Neural-network predictions for known or invented materials:

Task: estimate the ML-r²SCAN+rVV10 result for BaNbO3 (100) with an Al (100) overlayer.
Answer: contact potential difference Φ(film) − Φ(substrate) 2.0 eV

Q: What does ML-r²SCAN+rVV10 give for B2CrZr2Se6 [C2/m, no. 12]?
A: The transverse speed of sound is 2.4 km/s.

Q: What does ML-r²SCAN+rVV10 shifted to the HSE06 gap give for C14H7F4NS [P-1, no. 2]?
A: The birefringence at 589 nm is 0.7.

Task: estimate the ML-r²SCAN+rVV10 result for MnNb2Se6 [C2/m].
Answer: Θ_D from the first moment of the phonon DOS 321 K